Estimated by a model fitted to DFT

According to ML-estimated r²SCAN+rVV10, a cubic RbF(100)/cubic SrN₂O₆(100) junction has a work per unit area to separate the interface into two free surfaces of 0.26 J m⁻².